Estimates, from a fitted model

Each compound, then its ML-estimated Debye temperature Θ_D [K]
Ca2LiHgN2: 357
iridium monophosphide: 344
LaPtSn2: 224
Sn<sub>3</sub>Sb<sub>7</sub>: 194
Ce<sub>2</sub>Al<sub>8</sub>Ni<sub>8</sub>Ru: 393
LaSiRe<sub>2</sub>N: 312
Zr<sub>3</sub>Sb: 213
Ni3SnN: 286
MnP<sub>0.5</sub>Ga<sub>0.5</sub>Ge: 366
NaSb(AsO3)2: 272
RbSmMnSe<sub>3</sub>: 181
Ru<sub>4</sub>Al<sub>2.7</sub>Si<sub>0.3</sub>B<sub>2</sub>: 492
CeMnGe<sub>3</sub>: 270
LuSnAu<sub>4</sub>: 165
BaSc4Ta3Sb2N8: 374
LaIr2Mg2: 221
CdTaS<sub>2</sub>: 219
EuSnIn<sub>2</sub>Pd: 184
Mg<sub>3</sub>Sb<sub>1.22</sub>Bi<sub>0.78</sub>: 203
Au<sub>0.12</sub>Pt<sub>0.88</sub>Te<sub>2</sub>: 198
SnHg: 101
TiZrNbVW: 279
LaSiAsO: 292
Cu<sub>5</sub>GaP: 312